# A fitted model's guesses for real and hypothetical materials (not first-principles results)

According to ML-r²SCAN, a (101)-oriented TlAgSi2O6 surface (space group C2/c, No. 15) (from the bulk band edges) has an ionisation energy of 6.64 eV. At the ML-r²SCAN level, a (010)-oriented N2W2O9 surface (space group P-1, No. 2) (from the bulk band edges) shows an ionisation energy of 8.00 eV. At the ML-r²SCAN level, a (110)-oriented BaTiO3 surface (space group P2/c, No. 13) (from the bulk band edges) shows an ionisation energy of 6.09 eV. At the ML-r²SCAN level, the (0001) surface of CsNdO2 (space group P63/mmc) (from the bulk band edges) (remark: 4f levels left out) shows an ionisation energy of 1.96 eV. At the ML-HSE level, a (101)-oriented SrSn3Nb8O24 surface (space group C2, No. 5) (from the bulk band edges) shows an ionisation energy of 6.85 eV. According to ML-r²SCAN+U, a (110)-oriented CdLa4NiO8 surface (space group Cmmm, No. 65) (from the bulk band edges) has an ionisation energy of 3.49 eV. At the ML-r²SCAN level, a (10-11)-oriented HGaO2 surface (space group R-3m, No. 166) (from the bulk band edges) shows an ionisation energy of 7.97 eV. According to ML-HSE, the (20-1) surface of Ba7SrCu4F24 (space group P21/m) (from the bulk band edges) has an ionisation energy of 7.66 eV. At the ML-r²SCAN level, a (001)-oriented Ag3SnAs7 surface (space group P21/m, No. 11) (from the bulk band edges) shows an ionisation energy of 4.60 eV. At the ML-r²SCAN level, a (110)-oriented Y2Si2Te7 surface (space group P-1, No. 2) (from the bulk band edges) shows an ionisation energy of 5.54 eV. At the ML-r²SCAN level, a (010)-oriented weberite-type Gd3NbO7 surface (space group Cmcm, No. 63) (from the bulk band edges) shows an ionisation energy of 5.87 eV. According to ML-HSE, a (011)-oriented ordered SbTe0.5S2.5 surface (space group Pmmn, No. 59) (from the bulk band edges) has an ionisation energy of 5.84 eV. According to ML-HSE, a (001)-oriented YMg12AlAs18S3N38 surface (space group P-1, No. 2) (from the bulk band edges) has an ionisation energy of 6.35 eV. According to ML-HSE, a (20-1)-oriented C2H6N6O2 surface (space group Cc, No. 9) (from the bulk band edges) has an ionisation energy of 7.18 eV. At the ML-r²SCAN+rVV10 level, a (111)-oriented KLaMgTeO6 surface (space group Pc, No. 7) (from the bulk band edges) shows an ionisation energy of 6.06 eV. At the ML-HSE level, a (112)-oriented TlBaI3 surface (space group Cmcm, No. 63) (from the bulk band edges) shows an ionisation energy of 6.18 eV. At the ML-HSE level, a (010)-oriented ordered Mg0.5Cd0.5P2 surface (space group Pc, No. 7) (from the bulk band edges) shows an ionisation energy of 5.39 eV. At the ML-r²SCAN level, the (0001) surface of Rb4Y3PuO8 (space group R-3m) (from the bulk band edges) shows an ionisation energy of 1.72 eV. According to ML-HSE, a (601)-oriented ZrP2S6 surface (space group C2/m, No. 12) (from the bulk band edges) has an ionisation energy of 6.77 eV. According to ML-r²SCAN+rVV10, a (031)-oriented SbAsSe3 surface (space group Pnma, No. 62) (from the bulk band edges) has an ionisation energy of 5.26 eV. According to ML-r²SCAN, the (010) surface of MgIrO3 (space group P-1) (from the bulk band edges) has an ionisation energy of 4.72 eV. At the ML-HSE level, the (001) surface of LiMgPO4 (space group Cmcm) (from the bulk band edges) shows an ionisation energy of 7.70 eV. According to ML-HSE, a (10-110)-oriented Ba2SrB6O12 surface (space group R-3c, No. 167) (from the bulk band edges) has an ionisation energy of 7.38 eV. According to ML-r²SCAN+U, a (10-10)-oriented NiGeO2 surface (space group P-31m, No. 162) (from the bulk band edges) has an ionisation energy of 5.26 eV. According to ML-r²SCAN+rVV10, a (100)-oriented Li3SiTe3 surface (space group P21/c, No. 14) (from the bulk band edges) has an ionisation energy of 5.13 eV. At the ML-r²SCAN+U level, the (111) surface of KCrF4 (space group P21/c) (from the bulk band edges) shows an ionisation energy of 7.00 eV. At the ML-HSE level, the (11-2) surface of Sc2Ge2O7 (space group C2/c) (from the bulk band edges) shows an ionisation energy of 8.68 eV. At the ML-HSE level, the (001) surface of ZnMn3O10 (space group P1) (from the bulk band edges) shows an ionisation energy of 8.62 eV. According to ML-r²SCAN, a (001)-oriented Rb3BSe3 surface (space group C2/c, No. 15) (from the bulk band edges) has an ionisation energy of 3.67 eV. At the ML-HSE level, a (0001)-oriented Cs3Ga2F9 surface (space group P63/mmc, No. 194) (from the bulk band edges) shows an ionisation energy of 8.86 eV. At the ML-r²SCAN level, the (010) surface of Ac4P2S3 (space group Pnnm) (from the bulk band edges) shows an ionisation energy of 4.13 eV. According to ML-r²SCAN, a (20-1)-oriented Ba2Pd(SeO4)2 surface (space group Pm, No. 6) (from the bulk band edges) has an ionisation energy of 5.19 eV.